Estimates, from a fitted model

# ML-estimated band gap [eV]; ML-estimated Debye temperature Θ_D [K]
Ge0.64Sn0.36S: 1.38 245
ErPd0.288Ni0.672Sb: 0.09 299
Cl3As0.08P0.92: 4.13 147
Fe6Ga2O8Pt: 1.57 427
Si0.98Pb0.02C: 2.47 1030
N2Te3: 1.15 172
LiMo2As0.3P0.7O9: 3.01 380
GeHgN2: 1.65 342
Dy2MgSe4: 2.47 217
Mn0.8Ag0.2S2: 1.50 314
ordered ErTe2.5S6.5: 1.48 189
P2S7ScTl2: 2.30 200
Sb2Sr3: 1.20 198
K2W1.85Te0.15O7: 3.51 300
Cs3Se13Sn2Sr3Y3: 2.08 178
K2Zn3Te4: 2.52 169